Machine-learning estimates for real and hypothetical materials.

- monoclinic Hg$_{24}$Ba$_7$MoSe$_{32}$ (space group Cm): ML-r2SCAN+rVV10 G 10.4 GPa